Calculated results with some random noise added

When the $\mathrm{In_{Ga}}$–$\mathrm{V_{Ga}}$ pair in monoclinic Ga$_2$O$_3$ is calculated with approximate HSE (remark: In_Ga–v_Ga(-3) may not be converged; In_Ga–v_Ga can rearrange into a lower defect; v_Ga can rearrange into a lower defect), the E$_{bind}$ for ($\mathrm{In_{Ga}}$-$\mathrm{V_{Ga}}$)$^{3-}$ formed from $\mathrm{In_{Ga}}^{0}$ + $\mathrm{V_{Ga}}^{3-}$ (positive means attraction) is -0.07 eV.
When the $\mathrm{Al_{Si}}$–$\mathrm{V_{C}}$ pair in 4H-SiC [#186] is calculated with approximate HSE, the E$_{bind}$ for neutral pair from neutral constituents (positive means attraction) is 3.02 eV.
When the $\mathrm{Al_{Hf}}$–$\mathrm{N_{O}}$ pair in ferroelectric orthorhombic HfO$_2$ is calculated with approximate HSE (remark: Al_Hf–N_O(+4) has rearranged away from the named sites), the (4+/3+) thermodynamic transition level above the valence band edge is 0.97 eV.
When Mg on Al's site next to Y on Al's site in alpha-Al2O3 [R-3c] is calculated with approximate HSE, the (2+/+) thermodynamic transition level above the valence band edge is 0.38 eV.
We ran approximate HSE on F on O's site next to a vacancy of O in rutile TiO2 [P42/mnm] (remark: sensitive to the host's soft mode) and found that its E$_{bind}$ for neutral pair from neutral constituents (positive means attraction) is 0.02 eV.
We ran approximate HSE on the $\mathrm{Ge_{Al}}$–$\mathrm{Ge_{Al}}$ pair in wurtzite AlN [#186] and found that its E$_{bind}$ for neutral pair from neutral constituents (positive means attraction) is 0.97 eV.
We ran approximate r²SCAN on migration of the Cu interstitial in rhombohedral AlLaO$_3$ (+2 charge state, unpaired electrons: 1) and found that its migration barrier for 3D diffusion is 2.13 eV.
When Cl on O's site next to a vacancy of Zr in monoclinic ZrO2 [P21/c] is calculated with approximate HSE (remark: Cl_O–v_Zr(+1) can rearrange into a lower defect; the host may rearrange around Cl_O–v_Zr(+1); Cl_O–v_Zr can rearrange into a lower defect), the (+/−) thermodynamic transition level below the conduction band edge is 3.76 eV.